These calculated values have been blurred a little, so none is exact.

Checked the approximate r2SCAN+rVV10 separation work for tetragonal TaP (001)/trigonal CaMg2Bi2 (0001) (remark: this method failed a lab check: work of separation) and got 2.29 J m⁻².
Using approximate DFT-HSE06, we find that the metastable (0/−) defect level below the bottom of the conduction band for the N-Li pair (N_O–Li_Zn) in wurtzite ZnO is 1.6 eV.
Evaluating the migration barrier in all three dimensions for the In–vacancy pair moving on the Sc sublattice in Sc2O3 (Ia-3, cubic, bixbyite, 3- charge state) with approximate DFT-HSE06 gives about 2.2 eV.
Property: rigid work of separation; system: monolayer ZrS2 on Re(0001); approximate r2SCAN+rVV10 value: about 1.6 J m⁻².
System: the vanadium–vacancy pair moving on the Nb sublattice in Nb (Im-3m, cubic, bcc); functional: approximate DFT-r2SCAN; dopant–vacancy binding energy (positive for a bound pair): 0.18 eV.
The predicted conduction band lineup (GeI2 measured from GaS) for the 2D heterostructure GeI2/GaS, using approximate r2SCAN+rVV10 with HSE06 band edges, is -0.3 eV.
Property: metastable (+/0) defect level below the bottom of the conduction band; system: Al-site Si in alpha-Al2O3; approximate DFT-HSE06 value: about 0.27 eV.
Approximate DFT-HSE06 predicts the pairing energy (energy cost of separating the pair) for La_Zr^0 + Y_Zr^0 -> (La_Zr–Y_Zr)^0 for the Y-La pair (Y_Zr–La_Zr) in monoclinic ZrO2 (P21/c, monoclinic) to be 1.22 eV.
Approximate DFT-r2SCAN puts the (0/−) defect level above the top of the valence band for Hf vacancy in monoclinic HfO2 (P21/c) (remark: the host may rearrange around v_Hf(0); the host may rearrange around v_Hf(-1)) at 1.25 eV.
